orthorhombic ordered BaTeS₃ in Pbcn, No. 60
functional: ML-r2SCAN+rVV10
isochoric specific heat at 298 K: 0.32 J/(g K)

hexagonal Ba₄Y₈Mg₃Ga₉ in P6̄m2, No. 187
functional: ML-r2SCAN
isochoric specific heat at 298 K: 0.29 J/(g K)

monoclinic C₁₂H₁₈N₂O₂ in P2₁/c, No. 14
functional: ML-r2SCAN+rVV10
isochoric specific heat at 298 K: 1.3 J/(g K)

tetragonal YCuAg₃Sb₅S₆ in I4₁/a, No. 88
functional: ML-r2SCAN
isochoric specific heat at 298 K: 0.30 J/(g K)

SnSb3Te6 in Cm
functional: ML-r2SCAN+rVV10
isochoric specific heat at 298 K: 0.20 J/(g K)

NaAgBa2F11 in P-1
functional: ML-r2SCAN
isochoric specific heat at 298 K: 0.53 J/(g K)

Ba2CaUO6 in P21/c
functional: ML-r2SCAN
isochoric specific heat at 298 K: 0.33 J/(g K)

Sr4ZrAs4 in P42/nmc
functional: ML-r2SCAN+rVV10
isochoric specific heat at 298 K: 0.29 J/(g K)

Ca3ZnTiO6 in R-3c
functional: ML-r2SCAN+U
isochoric specific heat at 298 K: 0.67 J/(g K)

triclinic NiFe(SeO₄)₂ in P1̄, No. 2
functional: ML-r2SCAN+U
isochoric specific heat at 298 K: 0.55 J/(g K)

cubic rubidium magnesium trifluoride in Pm3̄m, No. 221
functional: ML-r2SCAN
isochoric specific heat at 298 K: 0.65 J/(g K)

Ba2MgAsP in Cmc21
functional: ML-r2SCAN
isochoric specific heat at 298 K: 0.29 J/(g K)

tetragonal Sr₂MgUO₆ in I4/m, No. 87
functional: ML-r2SCAN
isochoric specific heat at 298 K: 0.38 J/(g K)

cubic Y₆Ga₂₃ in Fm3̄m, No. 225
functional: ML-r2SCAN
isochoric specific heat at 298 K: 0.32 J/(g K)

orthorhombic Cs₂Au₂ZrS₄ in Imm2, No. 44
functional: ML-r2SCAN
isochoric specific heat at 298 K: 0.24 J/(g K)

Rb4K2Be2O5 in C2/m
functional: ML-r2SCAN
isochoric specific heat at 298 K: 0.52 J/(g K)